Neural-network predictions (not first-principles results):

When the junction between BaHf$_{0.5}$Ti$_{0.5}$O$_{3}$ and BiYO$_{3}$ on SrSnO$_{3}$(001) is calculated with an ML model of a dielectric-dependent hybrid with spin–orbit coupling (remark: this method failed a lab check), the conduction band offset E$_{c}$(BiYO$_{3}$) − E$_{c}$(BaHf$_{0.5}$Ti$_{0.5}$O$_{3}$) is 0.57 eV.
When the junction between Sr$_{0.5}$Pb$_{0.5}$ZrO$_{3}$ and BaZrO$_{3}$ on La$_{0.5}$Bi$_{0.5}$Al$_{0.5}$Sc$_{0.5}$O$_{3}$(001) is calculated with an ML model of a dielectric-dependent hybrid with spin–orbit coupling (remark: this method failed a lab check), the conduction band offset E$_{c}$(BaZrO$_{3}$) − E$_{c}$(Sr$_{0.5}$Pb$_{0.5}$ZrO$_{3}$) is -0.19 eV.
When the junction between LaAl$_{0.5}$In$_{0.5}$O$_{3}$ and CaZrO$_{3}$ on NdGaO$_{3}$(001) is calculated with an ML model of a dielectric-dependent hybrid with spin–orbit coupling (remark: this method failed a lab check), the conduction band offset E$_{c}$(CaZrO$_{3}$) − E$_{c}$(LaAl$_{0.5}$In$_{0.5}$O$_{3}$) is -0.57 eV.
When the junction between Sr$_{0.5}$Pb$_{0.5}$Hf$_{0.5}$Ge$_{0.5}$O$_{3}$ and K$_{0.5}$Ag$_{0.5}$NbO$_{3}$ on La$_{0.5}$Y$_{0.5}$ScO$_{3}$(001) is calculated with an ML model of a dielectric-dependent hybrid with spin–orbit coupling (remark: this method failed a lab check), the conduction band offset E$_{c}$(K$_{0.5}$Ag$_{0.5}$NbO$_{3}$) − E$_{c}$(Sr$_{0.5}$Pb$_{0.5}$Hf$_{0.5}$Ge$_{0.5}$O$_{3}$) is -2.00 eV.
We ran an ML model of a dielectric-dependent hybrid with spin–orbit coupling on the LaAl0.5Y0.5O3/BiAl0.25Sc0.75O3 heterojunction, coherently strained to (001)-oriented SrTiO3 (remark: this method failed a lab check) and found that its conduction band offset E$_{c}$(BiAl$_{0.25}$Sc$_{0.75}$O$_{3}$) − E$_{c}$(LaAl$_{0.5}$Y$_{0.5}$O$_{3}$) is -2.38 eV.
We ran an ML model of a dielectric-dependent hybrid with spin–orbit coupling on the junction between SrZrO$_{3}$ and Sr$_{0.5}$Pb$_{0.5}$ZrO$_{3}$ on La$_{0.5}$Bi$_{0.5}$LuO$_{3}$(001) (remark: this method failed a lab check) and found that its conduction band offset E$_{c}$(Sr$_{0.5}$Pb$_{0.5}$ZrO$_{3}$) − E$_{c}$(SrZrO$_{3}$) is -0.33 eV.
When CaZrO3/AgTaO3 on PbHfO3(001) is calculated with an ML model of a dielectric-dependent hybrid with spin–orbit coupling (remark: this method failed a lab check), the conduction band offset E$_{c}$(AgTaO$_{3}$) − E$_{c}$(CaZrO$_{3}$) is -1.83 eV.
When La0.5Y0.5InO3/CaZrO3 on LaAl0.5Lu0.5O3(001) is calculated with an ML model of a dielectric-dependent hybrid with spin–orbit coupling (remark: this method failed a lab check), the conduction band offset E$_{c}$(CaZrO$_{3}$) − E$_{c}$(La$_{0.5}$Y$_{0.5}$InO$_{3}$) is 0.64 eV.
When La0.5Bi0.5Al0.75Sc0.25O3/CaHf0.25Sn0.75O3 on PrScO3(001) is calculated with an ML model of a dielectric-dependent hybrid with spin–orbit coupling (remark: this method failed a lab check), the conduction band offset E$_{c}$(CaHf$_{0.25}$Sn$_{0.75}$O$_{3}$) − E$_{c}$(La$_{0.5}$Bi$_{0.5}$Al$_{0.75}$Sc$_{0.25}$O$_{3}$) is 0.40 eV.
When the junction between β-(Al$_{0.375}$Ga$_{0.625}$)$_{2}$O$_{3}$ and β-Al$_{1.25}$In$_{0.25}$Ga$_{0.5}$O$_{3}$ on β-Al$_{0.5}$Ga$_{1.5}$O$_{3}$(010) is calculated with an ML model of a dielectric-dependent hybrid with spin–orbit coupling (remark: this method failed a lab check), the conduction band offset E$_{c}$(β-Al$_{1.25}$In$_{0.25}$Ga$_{0.5}$O$_{3}$) − E$_{c}$(β-Al$_{0.75}$Ga$_{1.25}$O$_{3}$) is -0.07 eV.
We ran an ML model of a dielectric-dependent hybrid with spin–orbit coupling on the junction between PbZr$_{0.75}$Ge$_{0.25}$O$_{3}$ and KTaO$_{3}$ on NaNbO$_{3}$(001) (remark: this method failed a lab check) and found that its conduction band offset E$_{c}$(KTaO$_{3}$) − E$_{c}$(PbZr$_{0.75}$Ge$_{0.25}$O$_{3}$) is -0.40 eV.
When the junction between β-Al$_{0.25}$In$_{0.5}$Ga$_{1.25}$O$_{3}$ and β-(Al$_{0.375}$Ga$_{0.625}$)$_{2}$O$_{3}$ on β-Al$_{0.75}$Ga$_{1.25}$O$_{3}$(−201) is calculated with an ML model of a dielectric-dependent hybrid with spin–orbit coupling (remark: this method failed a lab check), the conduction band offset E$_{c}$(β-Al$_{0.75}$Ga$_{1.25}$O$_{3}$) − E$_{c}$(β-Al$_{0.25}$In$_{0.5}$Ga$_{1.25}$O$_{3}$) is 0.74 eV.